Surrogate-model predictions

| crystal | functional | remark | work of separation W_sep [J/m^2] |
|---|---|---|---|
| scandium monosulfide (100) (Fm-3m)/technetium(10-10) (P63/mmc) interface | ML-predicted r2SCAN+rVV10 | - | 2.49 |
| copper diselenide (010) (Pnnm)/molybdenum(100) (Im-3m) interface | ML-predicted r2SCAN+rVV10 | - | 3.95 |
| BaCu4S3(011) (Cmcm)/Ga2AsP(100) (P-4m2) [zincblende (110)] interface | ML-predicted r2SCAN+rVV10 | - | 1.07 |
| copper diselenide (001) (Pnnm)/yttrium disilicide (101) (I41/amd) interface | ML-predicted r2SCAN+rVV10 | - | 2.58 |
| antimony(0001) (R-3m)/zinc telluride (111)B (F-43m) interface | ML-predicted r2SCAN+rVV10 | this method failed a lab check: work of separation | 0.37 |
| V3Sb(110) (Pm-3n)/indium borate (10-11) (R-3c) interface | ML-predicted r2SCAN+rVV10 | this method failed a lab check: work of separation | 2.84 |
| Ti2GaC(0001) (P63/mmc)/lead telluride (110) (Fm-3m) interface | ML-predicted r2SCAN+rVV10 | this method failed a lab check: work of separation | 2.15 |
| copper gallium diselenide (101) (I-42d)/strontium bismuth tantalate (110) (Cmc21) interface | ML-predicted r2SCAN+rVV10 | - | 0.8 |
| cesium oxide (0001) (R-3m)/Ba2ZrO4(110) (I4/mmm) interface | ML-predicted r2SCAN+rVV10 | - | 0.28 |
| Cu(111) on Mo2N(101) (anti-anatase structure) | ML-predicted r2SCAN+rVV10 | this method has passed no lab check, and failed one on pairs that react | 2.81 |
| cobalt distannide (101) (I4/mcm)/TmMg(110) (Pm-3m) interface | ML-predicted r2SCAN+rVV10 | - | 2.4 |
| P6/mmm LaGa2(0001) on P6/mmm SrPd5(0001) | ML-predicted r2SCAN+rVV10 | - | 3.91 |